# Properties predicted by machine learning for real and hypothetical materials

ML-r2SCAN+rVV10 gives a-Bi44Te47Se9 (at.%) (remark: a learned potential made the glass) a formation energy per atom of -0.13 eV/atom.
ML-r2SCAN+rVV10 predicts that Si-ended FeSi-type cobalt monosilicide (111) with a nickel (001) overlayer (remark: this method failed a lab check) has an ideal work of separation (W_sep) of 4.23 J m-2.